This document contains no calculations or measurements, only machine-learned estimates of what each named method would give. Some random noise has been added.

For reference, the ML-r2SCAN dopant segregation energy (best interface site relative to the semiconductor interior, negative if the interface is preferred) for substitutional Be at the buried interface of Pd (fcc)-covered Ge(001) (remark: an idealized interface) is about -1.0 eV.
ML-r2SCAN | a single Ru interstitial at the plane of contact between Pt3Si and Ge(111) (remark: an idealized interface) | minimum segregation energy (interface minus semiconductor interior, at the most favourable site) | -3.0 eV
ML-r2SCAN segregation energy (minimum dopant energy over interface sites minus its energy within the semiconductor) for an interface between Ag3Sb and Si(111) containing Se occupying one Si site (remark: an idealized interface): -2.23 eV.
The ML-r2SCAN value of the interfacial dopant segregation energy for amorphous HfSiO4 on Si(001) with an extra Ti atom between lattice sites at the interface (remark: an idealized interface; a learned potential made the glass) is 0.1 eV.
